According to ML-r2SCAN+rVV10 with HSE06 band edges, an AuAl2(111) contact to ML BiOI (remark: this method failed a lab check) has an electron barrier height of -0.55 eV. According to ML-DFT (r2SCAN), AlIn2As3 in #156 has a G of 33.4 GPa. At the ML-DFT (r2SCAN) level, a TiGe2 contact on AlGaN2(10-10) shows an interfacial energy of 0.99 J/m2. According to ML-r2SCAN+rVV10 with HSE06 band edges, Br on Se's site in Ba3P2Se8 in P21/c (remark: further charges may be stable) has a (0/1−) thermodynamic transition level above the valence band edge of 1.17 eV. At the ML-DFT (r2SCAN) level, BeHgTe2 in #33 (at 300 K) shows a k_L (no isotope scattering) of 1.50 W/(m·K). According to ML-DFT (r2SCAN), glassy Hf0.74Na0.16Bi0.1O1.71 (remark: a learned potential made the glass) has a static relative permittivity of 18.6. According to ML-DFT (r2SCAN), the point defect V_O^{0} in TiSr2SiO6 in #5 (O-rich) has a formation enthalpy of 5.39 eV. At the ML-r2SCAN+rVV10 level, Pcca BiGaO3(001) on I-42d CuGaS2(110) (remark: this method failed a lab check) shows an ideal work of separation (W_sep) of 0.86 J/m2.